ML estimates for known or invented materials (not calculations).

- MgAl₂O₄ (magnesium aluminate) [Fd3̄m], vanadium dopant on a magnesium site: ML-DD-RSH-CAM (remark: further charges may be stable) transition level ε(+/0) measured from the VBM 6.47 eV
- (021) CsLuCdSe₃ surface [Cmcm], from the bulk band edges: ML-r2SCAN+rVV10 VBM depth below vacuum 4.83 eV
- Sr₃Al₄Ag₇Hg₉ [P6̄m2]: ML-r2SCAN meta-GGA resistivity ρ at 300 K 30.9 uOhm cm
- (110) Zn₂CdTeS₂ surface [Cmc2₁], from the bulk band edges: ML-r2SCAN+rVV10 VBM depth below vacuum 5.90 eV